Approximate values from a learned model for possibly hypothetical materials (not simulated directly).

When Al3Fe4 [I4/mmm, no. 139] is calculated with ML-PBEsol, the resistivity ρ at 300 K is 47 μΩ-cm.

We ran ML-r2SCAN+rVV10 on Cl4CsGa [I-4, no. 82] and found that its estimated energy gap is 5.3 eV.

We ran ML-r2SCAN with HSE06 band edges on gallium phosphide (001) contacted by NbIr3 (remark: this method failed a lab check) and found that its ΦBn is 1.1 eV.

We ran ML-r²SCAN on a neutral vacant Ag site in AgGaO2 [P63/mmc, no. 194] (Ag-rich) and found that its defect formation enthalpy ΔHf is 1.4 eV.

When MgHgS2 [Cm] is calculated with ML-r²SCAN (remark: without LO-TO splitting), the maximum zone-center phonon frequency (no LO-TO splitting) is 344 1/cm.

We ran ML-r2SCAN and r2SCAN+rVV10 on Ho2O3 [Fdd2, no. 43] and found that its ion-clamped dielectric constant is 3.8.

When an yttrium diboride (10-11)/CaMg2Bi2(0001) Schottky contact is calculated with ML-r2SCAN+rVV10 with HSE06 band edges (remark: this method failed a lab check), the ΦBn is 0.5 eV.

We ran ML-r2SCAN+rVV10 on RbLa2AgSe4 [Cmcm] and found that its estimated energy gap is 1.6 eV.

When non-crystalline arsenic-antimony-sulfur (10 at.% As, 26 at.% Sb and 64 at.% S) is calculated with ML-r2SCAN+rVV10 (remark: a learned potential made the glass), the ΔEf is -0.1 eV/atom.

When S3Sn2Sr [Imm2, no. 44] is calculated with ML-r²SCAN, the bulk modulus K is 42 GPa.

We ran ML-r2SCAN+rVV10 on AsLa3S2 [Immm, no. 71] and found that its bulk modulus K is 82 GPa.

When calcium oxide (100) on top of neodymium nitride (100) is calculated with ML-r2SCAN+rVV10 (remark: this method failed a lab check), the work of separation (WoS) is 0.6 J/m².

We ran ML-r2SCAN with HSE06's shift on amorphous Ba51Ni49 oxide (remark: a learned potential made the glass; this method failed a lab check) and found that its estimated Tauc-plot optical bandgap is 3.6 eV.

We ran ML-r2SCAN with hybrid band edges on the 4H-SiC–amorphous Zr0.6Al0.4O1.54N0.17 interface (remark: a learned potential made the glass; this method failed a lab check) and found that its conduction band discontinuity ΔEc (positive if higher in the insulator) is 0.4 eV.

When the (010) surface of Co3NbO8 [Cc] is calculated with ML-r2SCAN+U, the ionization potential (IP) is 6.6 eV.

When SiO2/HfO2 (amorphous, oxide dipole layer with Mg/Ta = 75/25) is calculated with ML-r²SCAN (remark: a learned potential made the glass; this method failed a lab check; the HfO2 is largely crystalline), the change in threshold voltage is -0.26 V.

We ran an ML model of a dielectric-dependent hybrid + SOC on the interface of potassium niobate with SrZrxHf1−xO3 (x = 0.75), coherently strained to (001)-oriented PbZr0.75Ti0.25O3 (remark: this method failed a lab check) and found that its conduction band discontinuity ΔEc (positive if higher in the second layer) is 2.6 eV.

When amorphous Si37Mg26Ta25La12 oxide is calculated with an ML model of a learned potential, the mass density is 4.7 g cm⁻³.

When Cu4Ge [I4/m, no. 87] is calculated with ML-r²SCAN, the plasma frequency is 7.6 eV.

When AlAs0.0625Sb0.9375/In0.25Ga0.75As0.4375Sb0.5625 on InAs0.5P0.5(001) is calculated with ML-HSE06 + SOC (remark: this method failed a lab check), the valence band discontinuity ΔEv (positive if higher in the first layer) is -0.2 eV.

We ran ML-r2SCAN+rVV10 on zirconium oxysulfide (100) on top of SrZnF4(001) (remark: this method failed a lab check) and found that its work of separation (WoS) is 1.8 J/m².

When PdBi2 on H-terminated diamond(110) is calculated with ML-r2SCAN with HSE06 band edges (remark: this method failed a lab check), the ΦBn is 4.9 eV.

When a gadolinium antimonide (100)/cubic carbon(100) Schottky contact is calculated with ML-r2SCAN+rVV10 with HSE06 band edges (remark: this method failed a lab check; 4f levels left out), the ΦBn is 4.3 eV.

We ran ML-r²SCAN on non-crystalline Si20.4Sr9.5Al7.9O62.2 (remark: a learned potential made the glass) and found that its formation energy E_f is -3.1 eV/atom.

We ran ML-r²SCAN on non-crystalline iron-nickel-zirconium-hydrogen (36 at.% Fe, 29 at.% Ni, 12 at.% Zr and 23 at.% H) (remark: a learned potential made the glass) and found that its ΔEf is -0.1 eV/atom.

We ran ML-HSE06 + SOC on the interface of In0.0625Al0.9375As0.6875Sb0.3125 with In0.25Al0.75As0.5625Sb0.4375, coherently strained to (001)-oriented InAs (remark: this method failed a lab check) and found that its valence band discontinuity ΔEv (positive if higher in the first layer) is 0.0 eV.

When Cc Cu2GeSe3(010) on P21/c SrNb2O6(010), fit 2 is calculated with ML-r2SCAN+rVV10 with HSE06 band edges, the valence band discontinuity ΔEv (positive if higher in the film) is 3.2 eV.

We ran ML-HSE06 + SOC on the interface of aluminum arsenide with ZnxMg1−xSe (x = 0.9375), coherently strained to (001)-oriented AlP (remark: this method failed a lab check) and found that its conduction band discontinuity ΔEc (positive if higher in the second layer) is 0.2 eV.

We ran ML-r²SCAN on non-crystalline Al22.1Si15.7Ti2.4O40.7N19.1 (remark: a learned potential made the glass) and found that its formation energy E_f is -2.4 eV/atom.

When monolayer GaS on Ag(100) is calculated with ML-r2SCAN+rVV10, the unrelaxed work of adhesion is 0.5 J/m².

We ran ML-HSE06 on a BiRb3S3(210) slab [P213, no. 198] (from the bulk band edges) and found that its ionization potential (IP) is 4.7 eV.

We ran ML-r2SCAN+U on CoFe3Nb2O24P6 [P1, no. 1] and found that its me* is 21 m₀.